| Compound | Space group | Case | Functional | Result |
|---|---|---|---|---|
| Mg2Ga2O5 | R3m | at 300 K | ML-DFT-r2SCAN | isotopically pure lattice thermal conductivity 16.0 W/m-K |
| CsV$_{3}$O$_{8}$ | C2/c | at 300 K | ML-DFT-r2SCAN | isotopically pure lattice thermal conductivity 1.45 W/m-K |
| PdPtBr$_{6}$ | P$\bar{3}$1m | at 300 K | ML-r2SCAN+rVV10 | isotopically pure lattice thermal conductivity 1.77 W/m-K |
| Na1 P1 S2 Sc2 | No. 164 | 300 K | ML-r2SCAN+rVV10 | isotopically pure lattice thermal conductivity 6.9 W/m-K |
| NaMg$_{4}$P$_{3}$ | P4/mmm | temperature: 300 | ML-r2SCAN+rVV10 | direction-averaged phonon thermal conductivity of the isotopically pure crystal at 300 K from the Boltzmann transport equation with r2SCAN 2.48 W/m-K |
| MgSb2 | Pna21 | at 300 K | ML-r2SCAN+rVV10 | isotopically pure lattice thermal conductivity 4.3 W/m-K |
| Fe17InO24 | Imm2 | at 300 K | ML-r2SCAN+U | isotopically pure lattice thermal conductivity 9.4 W/m-K |
| In$_{2}$Sn$_{3}$Te$_{3}$Pt$_{3}$S$_{12}$ | Cmc2$_{1}$ | at 300 K | ML-r2SCAN+rVV10 | isotopically pure lattice thermal conductivity 4.5 W/m-K |